Estimated by a model fitted to DFT

{"formula": "diamond cubic silicon", "sg": "Fd-3m, no. 227", "case": "Ni-Cu pair (Ni_i–Cu_i)", "xc": "ML-DFT-HSE06", "remark": "shallow levels aren't counted", "(+/0) level's depth below the conduction band minimum [eV]": 0.17}
{"formula": "hexagonal boron nitride", "case": "W-Si pair (W_B–Si_B)", "xc": "estimated DFT-HSE06", "remark": "shallow levels aren't counted", "(−/2−) level's depth below the conduction band minimum [eV]": 0.2}
{"formula": "copper(I) oxide", "sg": "Pn-3m, no. 224", "case": "Ge-Cd pair (Ge_Cu–Cd_Cu)", "xc": "ML-predicted DFT-HSE06", "remark": "shallow levels aren't counted", "(+/0) level's depth below the conduction band minimum [eV]": 0.78}
{"formula": "A-type lanthana", "case": "Mg-C pair (Mg_La–C_La)", "xc": "estimated DFT-HSE06", "remark": "shallow levels aren't counted", "(3+/2+) level's depth below the conduction band minimum [eV]": 4.86}